Surrogate-model predictions

a Cu3VSe4(100)/NaMgF3(101) stack was studied in surrogate r2SCAN+rVV10, where its work of separation equals 0.63 J/m².
Ce(001)/Ca-terminated CaSnO3(010) was studied in surrogate r2SCAN+rVV10 (remark: this method failed a lab check: a work of adhesion's change between two substrates), where its work of separation equals 1.65 J/m².
Within surrogate r2SCAN+rVV10, Ce(001)/YF3(111) (remark: this method failed a lab check: a work of adhesion's change between two substrates) is found to have a work of separation of 1.03 J/m².
Within surrogate r2SCAN+rVV10, NiAl(110)/Zr-terminated SrZrO3(010) (remark: this method failed a lab check: a work of adhesion's change between two substrates) is found to have a work of separation of 1.29 J/m².
Within surrogate r2SCAN+rVV10, a K(111)/Ni(111) stack is found to have a work of separation of 1.28 J/m².
I4/mmm Na2HgO2(001) on P-3m1 Pr2O3(0001) was studied in surrogate r2SCAN+rVV10, where its work of separation equals 0.75 J/m².
Within surrogate r2SCAN+rVV10, CuZn(110)/TeO2(101) (remark: this method failed a lab check: a work of adhesion's change between two substrates) is found to have a work of separation of 0.72 J/m².
a MgPd(100)/LaGa2(10-11) stack was studied in surrogate r2SCAN+rVV10, where its work of separation equals 2.72 J/m².
Within surrogate r2SCAN+rVV10, a LaPt2(110)/Ta(110) stack is found to have a work of separation of 3.86 J/m².
Within surrogate r2SCAN+rVV10, a monoclinic MoO2(100)/TaO2(100) stack is found to have a work of separation of 3.3 J/m².
P6/mmm TiB2(10-12) on Fm-3m ZrO2(110) was studied in surrogate r2SCAN+rVV10 (remark: this method failed a lab check: work of separation), where its work of separation equals 2.33 J/m².
Within surrogate r2SCAN+rVV10, a Ta4AlC3(0001)/Nd2O2Se(0001) stack (remark: this method failed a lab check: work of separation) is found to have a work of separation of 1.92 J/m².
Within surrogate r2SCAN+rVV10, a Co2MnGe(110)/Ti(0001) stack is found to have a work of separation of 4.93 J/m².
Within surrogate r2SCAN+rVV10, a NdZn(110)/tetragonal YSi2(001) stack is found to have a work of separation of 2.21 J/m².
Within surrogate r2SCAN+rVV10, I4/mmm Pt2Si(112) on Fm-3m Ir(110) is found to have a work of separation of 3.91 J/m².
Within surrogate r2SCAN+rVV10, a TiSi(001)/ZnPdF6(0001) stack (remark: this method failed a lab check: work of separation) is found to have a work of separation of 4.29 J/m².